Learned estimates of DFT results (not calculations):

* amorphous SiO<sub>2</sub>–HfO<sub>2</sub> dielectric stack incorporating a layer of Ca–C–O with cation fractions of 75% Ca and 25% C: ML-r2SCAN meta-GGA (remark: a learned potential made the glass; this method failed a lab check; the HfO2 is largely crystalline) threshold shift -0.81 V
* junction between In<sub>0.5625</sub>Ga<sub>0.4375</sub>As<sub>0.6875</sub>Sb<sub>0.3125</sub> and In<sub>0.8125</sub>Ga<sub>0.1875</sub>As<sub>0.8125</sub>P<sub>0.1875</sub> on GaSb(001): ML-HSE06 + spin-orbit coupling (remark: this method failed a lab check) electron barrier from the first layer into the second -0.1 eV
* monoclinic SrCa<sub>2</sub>RhO<sub>5</sub> (No. 4): ML-r2SCAN meta-GGA bulk modulus 116 GPa
* orthorhombic NdNiGa<sub>2</sub> (No. 65), neutral Ni-site vacancy (V<sub>Ni</sub>), Ni-rich: ML-r2SCAN meta-GGA formation energy 1.4 eV
* junction between GaSb<sub>0.5625</sub>As<sub>0.4375</sub> and AlSb<sub>0.625</sub>P<sub>0.375</sub> on InP(001): ML-HSE06 + spin-orbit coupling (remark: this method failed a lab check) hole barrier from the first layer into the second 0.5 eV
* non-crystalline Si-Bi-O-N (cation ratio Si:Bi = 86:14, N/(N+O) = 0.14): ML-r2SCAN with HSE06's shift (remark: a learned potential made the glass; this method failed a lab check) estimated Tauc gap 4.5 eV
* 1L Bi<sub>2</sub>Se<sub>3</sub>/Y(0001) interface: ML-r2SCAN+rVV10 unrelaxed work of separation 5.3 J/m²
* triclinic CuUO<sub>2</sub>Cl<sub>4</sub> (No. 2), (10-1) surface plane, from the bulk band edges: ML-r2SCAN meta-GGA ionization energy 7.6 eV
* hexagonal V<sub>2</sub>InN (No. 194), (11-22) surface plane: ML-r2SCAN meta-GGA surface energy 1.5 J/m²
* Y2ZnI (R-3m): ML-r2SCAN+rVV10 plasma frequency 2.6 eV
* FePt(100) (P4/mmm) on top of Cu(110) (Fm-3m): ML-r2SCAN+rVV10 (remark: this method failed a lab check) work of separation 3.9 J/m²
* orthorhombic Tl<sub>3</sub>NiO<sub>4</sub> (No. 64): ML-r2SCAN+U hole mass 1.5 m_e
* Cu3Ni2P2O9 (P21/m): ML-r2SCAN+U hole mass 10 m_e
* tetragonal BaAl<sub>3</sub>Zn<sub>10</sub>Bi<sub>3</sub>Sb<sub>9</sub> (No. 99): ML-r2SCAN+rVV10 shear modulus 22 GPa
* cubic Nb<sub>2</sub>Co (No. 227), (211) surface plane: ML-r2SCAN meta-GGA work function 4.1 eV
* Te in Ta at 550 K: ML-r2SCAN meta-GGA free energy of segregation to grain boundaries -1.0 eV
* orthorhombic Y<sub>2</sub>NiAg<sub>4</sub>MoIrRh<sub>5</sub> (No. 38): ML-r2SCAN meta-GGA plasma frequency 3.1 eV
* triclinic Ti<sub>2</sub>CoMo<sub>4</sub>S<sub>2</sub> (No. 2): ML-r2SCAN meta-GGA bulk modulus 186 GPa
* cubic K<sub>6</sub>SbO<sub>5</sub>Br (No. 212): ML-r2SCAN+rVV10 electron effective mass 0.5 electron masses
* non-crystalline SiPBZnO<sub>x</sub> (Si:P:B:Zn = 48:20:16:16): ML-r2SCAN+rVV10 (remark: a learned potential made the glass) density 2.5 g/cm³
* CsRb3Cd2Ge2 (Pm): ML-r2SCAN meta-GGA estimated band gap 0.4 eV
* amorphous Sr35Si35Al30 oxide: ML-r2SCAN with HSE06's shift (remark: a learned potential made the glass; this method failed a lab check) estimated Tauc gap 5.9 eV
* solid solution of technetium in aluminum at a temperature of 900 K: ML-r2SCAN meta-GGA free energy of segregation to grain boundaries -0.3 eV
* tetragonal Pb<sub>2</sub>ZrTiO<sub>6</sub> (No. 107), K at the Pb position (K<sub>Pb</sub>): an ML model of the study of a defect (r2SCAN, against HSE06's band edges) (remark: further charges may be stable) defect's formation energy in mid-gap, under the growth that favours it -0.2 eV